A fitted model's guesses for known or invented materials (not first-principles results):

With ML-r²SCAN+rVV10, we obtain for Zr(0001) on ZrO2(111) (baddeleyite structure) (remark: this method failed a lab check) an ideal work of separation (W$_{sep}$) of 2.34 J/m^2.
Calculations on Cd(0001) on TiSi-ended Ti5Si3(10−11) (Mn5Si3 structure) with ML-r²SCAN+rVV10 (remark: this method failed a lab check) yield an ideal work of separation (W$_{sep}$) of 1.89 J/m^2.